Formula	Space group	System	Method	Remark	Result
β-In0.25Ga1.75O3/β-Al1.25In0.5Ga0.25O3 on β-Ga2O3(−201)	-	-	an ML model of a dielectric-dependent hybrid with spin–orbit coupling	this method failed a lab check	electron barrier from β-In0.25Ga1.75O3 into β-Al1.25In0.5Ga0.25O3 0.67 eV
ThCo4Pb	P-1	-	ML-r²SCAN	-	shear modulus μ 31.9 GPa
monolayer phosphorene on Zn(0001)	-	-	ML-r2SCAN+rVV10	-	unrelaxed work of adhesion 0.55 J/m^2
CaTiO3/Sr0.5Pb0.5Hf0.75Sn0.25O3 heterojunction, pseudomorphic on PbTiO3(001)	-	-	an ML model of a dielectric-dependent hybrid with spin–orbit coupling	this method failed a lab check	electron barrier from CaTiO3 into Sr0.5Pb0.5Hf0.75Sn0.25O3 1.08 eV
Mg2ZnS3	P3m1	-	ML-r²SCAN	-	formation enthalpy -1.41 eV/atom
Al4SnSb2Te	I-42m	-	ML-HSE06 with spin-orbit coupling where it matters, averaged at 300 K, over all directions	-	avg. mh* at the HSE06 level 0.39 m_e
Mg14CoNi	Amm2	-	ML-r²SCAN	-	shear modulus μ 24.4 GPa
CuMg2GaTe4	I-42m	magnesium-site vacancy	ML-HSE	further charges may be stable	ε(0/−) − Ev 0.36 eV
strontium tetraborate	Pmn21	(301)-oriented surface	ML-r2SCAN+rVV10	-	E_vac − E_VBM 6.31 eV
amorphous Ta35In32Ga17Sb16 oxide	-	-	ML-r2SCAN+rVV10	a learned potential made the glass	mass density (ρ) 6.95 g/cm^3
ordered In0.2Ga0.8Sb	Imm2	(100)-oriented surface	ML-r²SCAN	-	E_vac − E_VBM 4.72 eV
Tb2UO2	I4/mmm	U and Tb on each other's sites, charge: 0	ML-r²SCAN	-	site-exchange energy for two neighboring atoms 1.42 eV
RbNiIO6	P312	-	ML-r2SCAN+U+rVV10	-	formation enthalpy -0.88 eV/atom
WRe2N	P-3m1	-	ML-r²SCAN	-	plasma frequency ωp 5.75 eV
radium carbonate	Pmmn	-	ML-r²SCAN	-	high-frequency dielectric constant ε∞ (r2SCAN) 2.99
ZnSbF7	Imma	(211)-oriented surface	ML-r²SCAN	-	E_surf 0.18 J/m^2
Ni2TiO4	Fd-3m	(311) surface	ML-r²SCAN	-	E_surf 1.72 J/m^2
AgMg (110)/LaGaO3 (010) interface	-	-	ML-r2SCAN+rVV10	this method failed a lab check	interfacial cleavage energy 2.26 J/m^2
amorphous Mg0.76Si0.24O1.24	-	-	ML-r2SCAN+rVV10	a learned potential made the glass	modulus of elasticity 116 GPa
tetragonal Ruddlesden–Popper Ca3Mn2O7	-	-	ML-HSE	-	ion-clamped dielectric constant 5.48
NiSi2 (111) contact to monolayer BiOI	-	-	ML-r2SCAN+rVV10 with HSE06 band edges	this method failed a lab check	barrier height ΦBn -0.25 eV
Ba3La3Ti2Ge4O18	C2/m	neutral lanthanum-site vacancy, under lanthanum-rich conditions	ML-r2SCAN+U	-	E_f 4.33 eV
YTe2Se homobilayer	-	-	ML-r2SCAN+rVV10	this method failed a lab check	reversible work of separation per unit interface area 0.387 J/m^2
Ag (001)/4H-structured SiC (10−10) interface	-	-	ML-r2SCAN+rVV10	this method failed a lab check	interfacial cleavage energy 2.10 J/m^2